Surrogate-model predictions for known or invented materials (not simulated directly)

ML-r2SCAN run on palladium silicide (112) (I4/mmm) finished: work function = 4.91 eV
ML-r2SCAN run on BaPd3Au2 (11-22) (P6/mmm) finished: work function = 3.97 eV
ML-r2SCAN run on RhGa (111) (Pm-3m) finished: work function = 4.70 eV
ML-r2SCAN run on Hf2NbC3 (10-12) (P-3m1) finished: work function = 3.65 eV
ML-r2SCAN run on PdAuSb2 (0001) (P-3m1) finished: work function = 4.60 eV
ML-r2SCAN run on ScZr3Sn2 (100) (P-4m2) finished: work function = 3.79 eV
ML-r2SCAN run on Sr2Ag3Al (Cm), (111) surface finished: work function = 2.69 eV
ML-r2SCAN run on Th3GeH4Sn4 (001) (Amm2) finished: work function = 4.17 eV
ML-r2SCAN run on SrNiRuSi2 (10-1) (C2/c) finished: work function = 3.47 eV
ML-r2SCAN run on Sr3Li3La2ScIn3 (Pm), (010) surface finished: work function = 2.88 eV
ML-r2SCAN run on LuMn4FeP (221) (Pm-3m) finished: work function = 3.64 eV
ML-r2SCAN+rVV10 run on AgGe2Te3 (P-3m1), (10-12) surface finished: work function = 4.80 eV
ML-r2SCAN+rVV10 run on Pt2CdSb (110) (Pbcm) finished: work function = 4.56 eV
ML-r2SCAN run on Y2Ir5P2 (110) (P4/mmm) finished: work function = 4.06 eV
ML-r2SCAN run on Ce2ZrN3 (10-12) (P-3m1) finished: work function = 1.80 eV
ML-r2SCAN run on TiVO2 (10-12) (P6_3/mmc) finished: work function = 3.51 eV
ML-r2SCAN run on Nb2Cu (I4/mmm), (103) surface finished: work function = 4.45 eV
ML-r2SCAN run on Ba5Ca3Zr3Si4Rh2 (P3m1), (01-13) surface finished: work function = 2.45 eV
ML-r2SCAN run on VNi8Si2 (Immm), (100) surface finished: work function = 4.89 eV
ML-r2SCAN run on Ti4OC (01-14) (P-3m1) finished: work function = 3.60 eV
ML-r2SCAN+D4 run on As (R-3m), (01-12) surface finished: work function = 4.51 eV
ML-r2SCAN run on Mg3Zr2Ni4PdPt3 (11-20) (P3m1) finished: work function = 4.15 eV
ML-r2SCAN run on Th2Fe17H3 (10-14) (R-3m) finished: work function = 3.73 eV
ML-r2SCAN run on ThMn2Co3 (11-20) (P6/mmm) finished: work function = 3.68 eV